Predictions of a model fitted to DFT for possibly hypothetical materials (not simulated directly):

Compound, Space group, Case, Theory, Remark, Energy of formation for net charge +2 with the electron chemical potential at the VBM [eV]
BaZnO2, P3121, "Mg on Zn's site, in the growth that favours it most", ML-r²SCAN with HSE06 band edges, further charges may be stable, 0.3
Ga7AlSb8, "F-43m, #216", "Sb antisite on the Ga site (Sb_Ga), in the growth regime where the defect forms most readily", ML-r²SCAN with HSE06 band edges, further charges may be stable, 0.8
LiSnBO4, I-4, "Ta on Li's site, in the growth that favours it most", ML-r²SCAN with HSE06 band edges, further charges may be stable, -3.4
Zn4V2O9, "P2_1, #4", "Ni atom occupying a Zn lattice site (Ni_Zn), in the growth regime where the defect forms most readily", ML-r²SCAN with HSE06 band edges, further charges may be stable, -1.3